Estimates for ideal, clean interfaces

With estimated r2SCAN+rVV10, we obtain for tetragonal HfO2 (001) deposited on Cu2WS4 (001) a work of separation of 0.26 J m-2.
With estimated r2SCAN+rVV10, we obtain for W5Si3 (110) deposited on Rb2Se (110) (remark: this method failed a lab check: work of separation) a work of separation of 1.01 J m-2.
Calculations on PtCoO2 (01-12) deposited on Li (110) with estimated r2SCAN+rVV10 yield a work of separation of 2.62 J m-2.
With estimated r2SCAN+rVV10, we obtain for Bi (0001) deposited on ThNi2 (0001) a work of separation of 1.94 J m-2.